compound; space group; system; functional; remark; result
VPd₃/3C-SiC (110); -; -; ML-r2SCAN with HSE06 band edges; this method failed a lab check; electron Schottky barrier 0.6 eV
Zn2GeThH4; I-4; H vacancy; ML-DD-RSH-CAM; further charges may be stable; (+1/0) donor level above the valence band 0.7 eV
C₅H₄FN₃O₂; Pnma, orthorhombic; -; ML-r2SCAN+rVV10; -; m_h* 6 m_e
melt-quenched amorphous Ge₃₃As₃₁Te₃₆; -; -; ML-r2SCAN with HSE06's shift; "a learned potential made the glass; this method failed a lab check"; estimated E_Tauc 0.5 eV
Co₉P₂Os₃Se; Amm2, orthorhombic; (101) surface plane; ML-r²SCAN; -; surface formation energy 1.6 J/m^2
Hg₃GeBr₈; C2/c, monoclinic; -; ML-r2SCAN+rVV10; -; electron effective mass 0.6 m_e
Ti₂Pd₂InBi; I4̄2d, tetragonal; -; ML-r²SCAN; -; electron effective mass 1.1 m_e
SrLaAsO; Pmc2₁, orthorhombic; (110) surface plane, from the bulk band edges; ML-r2SCAN+rVV10; -; ionisation energy 3.0 eV
melt-quenched amorphous 50.8ZnO-25.9SiO₂-8.1Ta₂O₅-15.1MgO (mol%); -; -; ML-r2SCAN+rVV10; a learned potential made the glass; modulus of elasticity 92 GPa
SrRhSn4; Cmcm; -; ML-r2SCAN+rVV10; -; shear modulus 26 GPa
Mn₅Ga₂Si; I4/mmm, tetragonal; (111) surface plane; ML-RPBE; -; RPBE-calculated hydrogen adsorption energy ΔE_H* -0.6 eV
Ca₀.₅Pb₀.₅TiO₃/K₀.₅Na₀.₅Ta₀.₂₅Nb₀.₇₅O₃ heterojunction grown on SrTiO₃(001); -; -; an ML model of a dielectric-dependent hybrid + SOC; this method failed a lab check; E_c(second layer) - E_c(first layer) -0.5 eV
Ti₅C₄O₂; P3̄m1, trigonal; (0001) surface plane; ML-r²SCAN; -; surface formation energy 0.0 J/m^2
Na₃InCl₆; P3̄1c, trigonal; (0001) surface plane, from the bulk band edges; ML-r2SCAN+rVV10; -; ionisation energy 8.5 eV
LuAl₇Nb₈O₃₂; Pm, monoclinic; -; ML-r²SCAN; -; shear modulus 74 GPa
Th8Sc4Ni3B3C6; Pm; -; ML-r²SCAN; -; estimated bandgap 0.0 eV
amorphous Sc82Ba11Pt7 oxynitride with 68% N; -; -; ML-r2SCAN+rVV10; a learned potential made the glass; modulus of elasticity 119 GPa
melt-quenched amorphous 58.7In₂O₃-36.5SnO₂-4.8ZnO (mol%); -; -; ML-r2SCAN+rVV10; a learned potential made the glass; mass per unit volume 6.8 g/cc
Mo₂GaC; P6₃/mmc, hexagonal; -; ML-r²SCAN; -; intrinsic resistivity at 300 K 33 μΩ-cm
C2H4N4S; P21/c; -; ML-r2SCAN+rVV10; -; bulk elastic modulus 17 GPa
RbSb₄In₂; I4/mcm, tetragonal; -; ML-r²SCAN; -; plasma frequency 2.9 eV
Cd₃Be₂O₅; Pca2₁, orthorhombic; -; ML-r2SCAN+U; -; estimated bandgap 1.0 eV
Cu₂Sc₃(AsO₄)₃; C2/c, monoclinic; -; ML-r²SCAN; -; electron effective mass 1.3 m_e
NbAu₂/Ga₂AsP (001); -; -; ML-r2SCAN with HSE06 band edges; this method failed a lab check; electron Schottky barrier 1.1 eV
ZrPd₇Au₄; P1̄, triclinic; (11̄1) surface plane; ML-r²SCAN; -; WF 4.9 eV
Mn₂Sn₃O₇; C2/c, monoclinic; O vacancy; ML-r2SCAN with HSE06 band edges; further charges may be stable; (+1/0) donor level above the valence band 0.7 eV
Ca₃ZnO₄; I4/mmm, tetragonal; -; ML-HSE06 with spin-orbit coupling where it matters, over all directions; -; electron effective mass 0.4 m_e
V₃Si/InP (110); -; -; ML-r²SCAN; -; areal energy density of the interface 0.6 J/m^2
Pnma IrGe(101) on R3m InSe(0001); -; -; ML-r2SCAN+rVV10; this method failed a lab check; work of interfacial separation 0.5 J/m^2
C20H12FeN8Rh; P-1; -; ML-r2SCAN+rVV10; -; m_h* 9 m_e
Zn₃Fe₃Ni₂As₄; I4mm, tetragonal; -; ML-r²SCAN; -; shear modulus 43 GPa
Li₇In₄Ag₉Pt₂Au₂; P3̄, trigonal; -; ML-r²SCAN; -; formation energy per atom -0.3 eV per atom